Rough figures, taken from calculations and perturbed at random

monoclinic HfO2, N_O-Sc_Hf complex by approximate HSE06 -> binding energy of the +1 complex 0.93 eV